Estimates for ideal, clean interfaces

We ran ML-predicted r2SCAN+rVV10 on orthorhombic Te2SO7(010) deposited on cubic PbTe(100) and found that its work of separation is 0.19 J/m².

When P-3m1 Ti2O(0001) on P-421c Pd4Se(100) is calculated with ML-predicted r2SCAN+rVV10, the work of separation is 5.51 J/m².

When Fm-3m Ca(111) on I4/mmm Na4OI2(001) is calculated with ML-predicted r2SCAN+rVV10 (remark: this method failed a lab check: work of separation), the work of separation is 0.19 J/m².

We ran ML-predicted r2SCAN+rVV10 on monoclinic TaSb2(10-1) deposited on hexagonal LaGa2(0001) and found that its work of separation is 2.22 J/m².